{"formula": "tetragonal Ca2Mg4InGe3", "sg": "P-4m2, #115", "xc": "ML-r²SCAN", "solar energy absorption of an opaque layer [%]": 49.5}
{"formula": "LuVO4", "sg": "I41/amd", "case": "N on O's site", "xc": "ML-HSE", "remark": "further charges may be stable", "(+/0) CTL below the CBM [eV]": 3.07}